Rough figures, taken from calculations and perturbed at random

ordered Hf₀.₅Zr₀.₅O₂ (#7), Y–Al complex (Y_Zr–Al_Zr), ordered arrangement of the alloy atoms | approximate HSE06 hybrid DFT | association energy for Al_Zr× + Y_Zr× → (Al_Zr-Y_Zr)× (positive if bound) 1.14 eV
m-HfO₂, Li–S complex (Liᵢ–S_O) | approximate HSE06 hybrid DFT (remark: S_O–Li_i(+7) may not be converged; the host may rearrange around S_O–Li_i(+7); the host may rearrange around S_O(+6); S_O(+6) may not be converged; a level of S_O–Li_i may be missing) | association energy for S_O•••••• + Liᵢ• → (S_O-Liᵢ)••••••• (positive if bound) -0.87 eV
monoclinic ZrO₂ (#14), vacancy–Cl complex (V_O–Cl_O) | approximate HSE06 hybrid DFT | E_CBM - E(0/-1) 0.32 eV
3C-SiC, interstitial Mo diffusion, neutral | approximate r2SCAN meta-GGA | barrier to long-range migration in three dimensions 2.33 eV